Estimated by a model fitted to DFT

Fm-3m KF(100) on Cmc21 Rb2Se3(010) was studied in estimated r2SCAN+rVV10, where its work of separation per unit area equals 0.26 J m⁻².

RbAgO(101) covered by Ti3Al(0001) was studied in estimated r2SCAN+rVV10 (remark: this method failed a lab check: work of separation), where its work of separation per unit area equals 0.75 J m⁻².

SrTiO3(100) covered by PtCoO2(0001) was studied in estimated r2SCAN+rVV10 (remark: this method failed a lab check: work of separation), where its work of separation per unit area equals 3.01 J m⁻².

Within estimated r2SCAN+rVV10, VTc(110) covered by hexagonal Co(0001) is found to have a work of separation per unit area of 4.97 J m⁻².

TaN(10-10) [P-6m2] covered by ScTe(10-11) was studied in estimated r2SCAN+rVV10, where its work of separation per unit area equals 1.97 J m⁻².

TbMg(111) covered by Zr(10-10) was studied in estimated r2SCAN+rVV10, where its work of separation per unit area equals 2.39 J m⁻².

Cu2HgGeS4(110) covered by ZrN(100) was studied in estimated r2SCAN+rVV10 (remark: this method failed a lab check: work of separation), where its work of separation per unit area equals 1.47 J m⁻².

Within estimated r2SCAN+rVV10, Ir2Si(001) covered by LuMg(100) is found to have a work of separation per unit area of 4.41 J m⁻².

Within estimated r2SCAN+rVV10, LuNbO4(22-1) covered by KLaS2(0001) is found to have a work of separation per unit area of 0.37 J m⁻².

TlCl(110) covered by PtGe(101) was studied in estimated r2SCAN+rVV10 (remark: this method failed a lab check: work of separation), where its work of separation per unit area equals 0.76 J m⁻².

TiAl3(001) covered by NiSb(10-10) was studied in estimated r2SCAN+rVV10, where its work of separation per unit area equals 2.28 J m⁻².

RbCl(100) covered by Ba2ZnBi2(010) was studied in estimated r2SCAN+rVV10, where its work of separation per unit area equals 0.3 J m⁻².

cubic CdSe(110) covered by ScB12(110) was studied in estimated r2SCAN+rVV10 (remark: this method failed a lab check: work of separation), where its work of separation per unit area equals 1.53 J m⁻².

SrPd2(100) covered by CoGe2(111) was studied in estimated r2SCAN+rVV10, where its work of separation per unit area equals 2.48 J m⁻².

P63/mmc MgMoN2(10-10) on R3m GeTe(11-20) was studied in estimated r2SCAN+rVV10, where its work of separation per unit area equals 1.28 J m⁻².

Mo3Ge(111) covered by V3Sb(100) was studied in estimated r2SCAN+rVV10, where its work of separation per unit area equals 4.65 J m⁻².

Within estimated r2SCAN+rVV10, Fd-3m MgCu2(100) on R-3c Fe2O3(10-11) (remark: this method failed a lab check: work of separation) is found to have a work of separation per unit area of 2.7 J m⁻².

Al(111) covered by Sb(01-15) was studied in estimated r2SCAN+rVV10, where its work of separation per unit area equals 0.79 J m⁻².

Nb4N5(001) covered by ZrC(100) was studied in estimated r2SCAN+rVV10, where its work of separation per unit area equals 2.32 J m⁻².

TiRe(110) covered by β-Co(111) was studied in estimated r2SCAN+rVV10, where its work of separation per unit area equals 5.15 J m⁻².

Nb(110) deposited on AlN(11−20) was studied in estimated r2SCAN+rVV10 (remark: this method failed its lab check), where its interface separation energy equals 2.56 J m⁻².

P3121 IrGe4(0001) on P21/c Co2Al9(101) was studied in estimated r2SCAN+rVV10, where its work of separation per unit area equals 3.15 J m⁻².

K(110) deposited on Ta2O5(110) was studied in estimated r2SCAN+rVV10 (remark: this method failed a lab check: a work of adhesion's change between two substrates), where its interface separation energy equals 1.23 J m⁻².

Pm-3m MgPd(100) on R3m GeTe(11-20) was studied in estimated r2SCAN+rVV10 (remark: this method failed a lab check: work of separation), where its work of separation per unit area equals 1.96 J m⁻².